Surrogate-model predictions for real and hypothetical materials (not first-principles results):

Calculations on KNbO3/Ba0.5Sr0.5TiO3 on KTaO3(001) with an ML model of a dielectric-dependent hybrid + spin-orbit coupling (remark: this method failed a lab check) yield a valence band offset ΔEv (positive if lower in Ba0.5Sr0.5TiO3) of -0.19 eV. With ML-r²SCAN, we obtain for a stack with a mixed oxide of thorium (75%) and carbon (25%) between amorphous SiO2 and amorphous HfO2 (remark: a learned potential made the glass; this method failed a lab check; the HfO2 is largely crystalline) a ΔVT of -0.451 V. Calculations on largely disordered WY on amorphous HfO2 with 4.5 O/nm² between them with ML-r²SCAN (remark: a learned potential made the glass) yield a work of separation with slabs frozen at the interface geometry of 3.81 J m⁻². Calculations on CaZn3Mo8O16 (space group #4) with ML-HSE06 yield an optical permittivity ε_opt of 5.56.